Q: What does ML-r2SCAN+rVV10 give for SnCr3Te2 in No. 5?
A: The formation enthalpy is -0.14 eV/atom.

Task: estimate the ML-DFT-r2SCAN result for ZnFe2Sb2Pd2 in No. 71.
Answer: formation enthalpy -0.12 eV/atom

Task: estimate the ML-DFT-r2SCAN result for Bi4CoCa in F-43m.
Answer: formation enthalpy -0.09 eV/atom

Task: estimate the ML-DFT-r2SCAN result for CuFeHoSe2 in No. 129.
Answer: formation enthalpy -0.93 eV/atom

Q: What does ML-r2SCAN+rVV10 give for MoCoZn2 in P4mm?
A: The formation enthalpy is 0.02 eV/atom.

Q: What does ML-DFT-r2SCAN give for Zr2Hf2DySiGe in No. 44?
A: The formation enthalpy is -0.63 eV/atom.

Q: What does ML-r2SCAN+rVV10 give for Li3Pa3NiPdPt5 in Cm?
A: The formation enthalpy is -0.83 eV/atom.

Q: What does ML-r2SCAN+rVV10 give for HfNiBeS4 in No. 62?
A: The formation enthalpy is -1.17 eV/atom.

Task: estimate the ML-DFT-r2SCAN result for Ga4Ni3Ru in No. 123.
Answer: formation enthalpy -0.36 eV/atom

Q: What does ML-DFT-r2SCAN give for AlThSc2N in No. 162?
A: The formation enthalpy is -1.00 eV/atom.

Q: What does ML-DFT-r2SCAN give for CsKRbErO3 in I4/mmm?
A: The formation enthalpy is -2.22 eV/atom.

Task: estimate the ML-r2SCAN+rVV10 result for AlNbMoO7 in P-3m1.
Answer: formation enthalpy -2.62 eV/atom

Q: What does ML-DFT-PBEsol give for Ga4Cs2Se7 in No. 72?
A: The formation enthalpy is -0.84 eV/atom.

Q: What does ML-DFT-r2SCAN give for Lu7Ge2Se2 in No. 12?
A: The formation enthalpy is -1.03 eV/atom.

Q: What does ML-DFT-r2SCAN give for TaY8Te3S4 in No. 166?
A: The formation enthalpy is -1.69 eV/atom.

Q: What does ML-r2SCAN+rVV10 give for Al2RhSe5 in P21/m?
A: The formation enthalpy is -0.75 eV/atom.

Q: What does ML-DFT-r2SCAN give for Y2Te5InSi2 in P4/mbm?
A: The formation enthalpy is -0.74 eV/atom.

Task: estimate the ML-DFT-r2SCAN result for SnIn2Fe8 in No. 12.
Answer: formation enthalpy 0.10 eV/atom

Task: estimate the ML-DFT-r2SCAN result for Y2SrCS5 in No. 127.
Answer: formation enthalpy -1.69 eV/atom

Task: estimate the ML-DFT-r2SCAN result for LiY3MnCo in P4/mmm.
Answer: formation enthalpy -0.01 eV/atom

Task: estimate the ML-DFT-r2SCAN result for ScZrPd6 in Fm-3m.
Answer: formation enthalpy -0.87 eV/atom

Task: estimate the ML-r2SCAN+rVV10 result for ErGe3Cl2F6 in No. 14.
Answer: formation enthalpy -2.55 eV/atom

Q: What does ML-DFT-r2SCAN give for Ni5Co2 in No. 12?
A: The formation enthalpy is 0.00 eV/atom.

Q: What does ML-DFT-r2SCAN give for Pd6InTe2 in P-62m?
A: The formation enthalpy is -0.35 eV/atom.